Machine-learning estimates, not calculations

Q: What does surrogate r²SCAN+rVV10 give for CsCl-type HoHg(111)/rhombohedral Fe2O3(0001) (remark: this method failed a lab check: work of separation)?
A: The work of separation is 3.84 J/m².